Properties predicted by machine learning for materials that may not exist (not calculations)

| Compound | Space group | Case | Functional | Remark | Result |
|---|---|---|---|---|---|
| Cs₆Al₃BiI₁₅Br₅O₂ | R3m | - | ML-HSE06 | - | estimated energy gap 2.29 eV |
| Cu₂Sn₄I₂O₇ | Cc | (010) slab | ML-r2SCAN | - | ionization energy 5.33 eV |
| Sr₂GeSiAs₄ | C2/c | - | ML-r2SCAN | - | effective hole mass 0.64 m0 |
| Mn2PN3 | Cmc21 | (310) surface | an ML model of the study of adsorption in HSE06 (starting from r2SCAN's structures) | - | hybrid-DFT (HSE06) adsorption energy for *S -0.79 eV |
| Sr(111) on AlF₃(112̄0) (rhombohedral trifluoride type) | - | - | ML-r2SCAN+rVV10 with HSE06 band edges | - | n-type SBH 1.92 eV |
| a-Fe₃₈Cu₃₇La₂₅ | - | - | ML-r2SCAN | a learned potential made the glass; the modulus is about 15% above a fully relaxed glass's | modulus of elasticity 55 GPa |
| Zn₂SeS | P2/c | - | ML-r2SCAN | - | ε_inf 5.88 |
| melt-quenched amorphous Y₂O₃-doped SiO₂ (12.4 mol% Y₂O₃) | - | - | ML-HSE06 | a learned potential made the glass | estimated band gap including tail states 5.92 eV |
| ScHfZr | Cmcm | - | ML-r2SCAN | - | estimated energy gap 0.00 eV |
| Cu₃Au(111)/1L-ZrSe₂ contact | - | - | ML-r2SCAN+rVV10 with HSE06 band edges | this method failed a lab check | n-type SBH 0.23 eV |
| Nb₂CS₂/1L-HfSe₂ contact | - | - | ML-r2SCAN+rVV10 with HSE06 band edges | this method failed a lab check | n-type SBH 0.88 eV |
| Y₅Co₂Bi | I4/mcm | - | ML-r2SCAN | without LO-TO splitting | highest phonon wavenumber at q = 0 (without LO–TO splitting) 196 cm⁻¹ |
| melt-quenched amorphous Ta₂O₅-SiO₂-La₂O₃ (38.2 mol% Ta₂O₅ and 8.8 mol% La₂O₃, balance SiO₂) | - | - | ML-r2SCAN | a learned potential made the glass | estimated band gap including tail states 3.87 eV |
| Zn3(PO4)2 | P21/c | interstitial P | ML-r2SCAN with HSE06 band edges | further charges may be stable | trap level Et − Ev (+/0) 4.52 eV |
| crystalline ScZr/a-HfO₂ | - | - | ML-r2SCAN | a learned potential made the glass; this method failed a lab check | effective gate work function φm,eff 3.46 eV |
| TaB2 on GaSb(001) | - | - | ML-r2SCAN | - | interfacial energy γ 1.41 J m-2 |
| La₄Ni₃Zn | Pmm2 | - | ML-r2SCAN, quasi-harmonic to first order | - | average linear CTE at room temperature (r2SCAN) 12.2 ppm/°C |
| OGe₂ | I4₁/amd | (112) slab | ML-r2SCAN | - | work function 4.53 eV |
| Ge₂MoO₆ | Pbcn | - | ML-r2SCAN | - | estimated energy gap 0.43 eV |
| Hf₂Si in contact with BeTe(110) | - | - | ML-r2SCAN | - | interfacial energy γ 1.02 J m-2 |
| In₀.₃₁₂₅Ga₀.₆₈₇₅As₀.₀₆₂₅Sb₀.₉₃₇₅/Al₀.₃₁₂₅Ga₀.₆₈₇₅As₀.₅Sb₀.₅ interface, strained to GaSb (110) | - | - | ML-HSE06 + SOC | this method failed a lab check | conduction band discontinuity ΔEc (positive if higher in the second layer) -0.20 eV |
| amorphous Si56Mg20Lu17B7 oxide | - | - | ML-r2SCAN+rVV10 | a learned potential made the glass | formation energy -3.07 eV atom⁻¹ |
| Sr₆Mg₂₃In | Fm3̄m | - | ML-r2SCAN, quasi-harmonic to first order | - | average linear CTE at room temperature (r2SCAN) 18.8 ppm/°C |
| AlGaSb (Al content 43.75%)/In₀.₆₂₅Ga₀.₃₇₅As₀.₆₈₇₅Sb₀.₃₁₂₅ interface, strained to AlAs₀.₀₆₂₅Sb₀.₉₃₇₅ (001) | - | - | ML-HSE06 + SOC | this method failed a lab check | conduction band discontinuity ΔEc (positive if higher in the second layer) -1.09 eV |
| YSeF | P4/nmm | Y vacancy (V_Y), growth conditions giving the lowest defect formation energy | ML-r2SCAN with HSE06 band edges | further charges may be stable | defect formation energy at mid-gap 2.12 eV |
| amorphous B65W17Mg13Ga5 oxide | - | - | ML-r2SCAN+rVV10 | a learned potential made the glass | volumetric mass density 3.36 g/cm^3 |
| Al2Si | P2/m | - | ML-r2SCAN | - | estimated energy gap 0.00 eV |
| NbGaFeCoCu | I4̄m2 | - | ML-r2SCAN | - | plasma frequency ωp 2.37 eV |
| IrGaSe | P2₁3 | - | ML-HSE06 | - | ε_inf 16.8 |
| Sr0.5Ca0.5TiO3/LaAlO3 on Ba0.5Pb0.5TiO3(001) | - | - | an ML model of a dielectric-dependent hybrid + SOC | this method failed a lab check | conduction band discontinuity ΔEc (positive if higher in the second layer) 1.60 eV |
| Be₂Si₂As₃P | C2 | Ge incorporated on the As sublattice (Ge_As) | ML-DD-RSH-CAM | further charges may be stable | trap level Et − Ev (0/-) 0.40 eV |
| Al₆Zn₆InGaRh₄ | C2/m | - | ML-r2SCAN | - | plasma frequency ωp 4.36 eV |